Estimates, from a fitted model

Table. ML-estimated high-frequency dielectric constant.
PO2 (space group P21/c, monoclinic) = 2.60
Fe0.7Cu0.3Yb2S4 = 7.4
Te0.02Se0.98 = 9.2
SmGaO3 = 4.16
Zn2.56Cd0.44P2 = 11.9
Cd2Si = 17.5
Tl2Cr3SbS8 = 9.2
CdRh2Se4 = 11.3
Cr2MgSe4 = 7.4
CaHgAl2S5 = 5.2
Eu5Ge2As6 = 12.4
Mg0.15Cd0.85As2 = 11.2
Sr3Li4C2N6 = 3.59
Pr(AlS2)3 = 5.7
Zr3(RuO3)4 = 7.9
SrTa2Co2W2O14 = 4.84
SrFe2B2Se7 = 7.1
SrNdFeO4 = 4.83
Sr2YGaS5 = 5.0
P57Ru13 = 14.9
InGaBSb3 = 14.7
FePbBiO5 = 6.1
CdH6N2O7 = 2.62
KNaI2 = 2.90
Fe0.9Cu0.1Cr2S4 = 11.8
MgIn3SnP5 = 8.8
Pt(SeO3)2 = 4.58
Hf0.9Y0.1O1.9 = 4.39
Yb3Cl2F15 = 2.17
Na7TaAs4 = 6.3
MnBi0.2Al1.8Te4 = 7.8
In0.27Al0.73N (space group P63mc, hexagonal) = 4.62